TiNi₂Ge₂ (space group No. 129) | ML-r2SCAN | CIELAB lightness 78
La₂NiPtSi₄ (space group No. 38) | ML-r2SCAN | CIELAB lightness 75
Ca₂Ni₆ZnTe (space group No. 166) | ML-r2SCAN | CIELAB lightness 79
Pd₇AuTe₂ (space group No. 139) | ML-r2SCAN | CIELAB lightness 80
Ba7Al6Zn3GaGe6 (space group Pmm2) | ML-r2SCAN | CIELAB lightness 73
ScLaZn (space group No. 63) | ML-r2SCAN | CIELAB lightness 82
Y6InP2Te3 (space group C2/m) | ML-r2SCAN | CIELAB lightness 61
Np3InO (space group Pm-3m) | ML-r2SCAN | CIELAB lightness 79
BaTiFe₄ (space group No. 216) | ML-r2SCAN | CIELAB lightness 80
BaNiAu (space group No. 129) | ML-r2SCAN+rVV10 | CIELAB lightness 75
Sr8Gd3Pu3Cl2 (space group C2/m) | ML-r2SCAN | CIELAB lightness 76
YMg₂Ga₃Si₄ (space group No. 1) | ML-r2SCAN | CIELAB lightness 80
K₄CaAg₅ (space group No. 12) | ML-r2SCAN | CIELAB lightness 82
HfScNiP₂Au (space group No. 164) | ML-r2SCAN | CIELAB lightness 73
BaCu4Ga (space group Pmma) | ML-r2SCAN | CIELAB lightness 82
RuPd2 (space group P-3m1) | ML-r2SCAN | CIELAB lightness 90
MgZn₂Cu₇ (space group No. 65) | ML-r2SCAN | CIELAB lightness 90
Mg₂Al₆P (space group No. 225) | ML-r2SCAN | CIELAB lightness 92
NiCr₄Te₄ (space group No. 215) | ML-r2SCAN | CIELAB lightness 63
Sc6BiN2Te3 (space group P-3m1) | ML-r2SCAN+rVV10 | CIELAB lightness 66
MoY₂ScO (space group No. 123) | ML-r2SCAN | CIELAB lightness 77
Mg₂Ag₆Ge (space group No. 136) | ML-r2SCAN | CIELAB lightness 88
SbSe (space group No. 164) | ML-r2SCAN+rVV10 | CIELAB lightness 82
Ni₃RhBi₄ (space group No. 8) | ML-r2SCAN | CIELAB lightness 80
Y₅URh₆ (space group No. 65) | ML-r2SCAN | CIELAB lightness 73
Sr₂Zn₃Ag (space group No. 166) | ML-r2SCAN | CIELAB lightness 88
MgSc3Ni3Ag (space group P4/mmm) | ML-r2SCAN | CIELAB lightness 72
UAu₂Si₂ (space group No. 41) | ML-r2SCAN | CIELAB lightness 77
TlGe₂Te₃ (space group No. 71) | ML-r2SCAN+rVV10 | CIELAB lightness 87
Fe₂Co₅Sn (space group No. 55) | ML-r2SCAN | CIELAB lightness 81
CaTa₄Zn₈P₃W (space group No. 139) | ML-r2SCAN | CIELAB lightness 76
Mn₆FeIn₂ (space group No. 189) | ML-r2SCAN | CIELAB lightness 76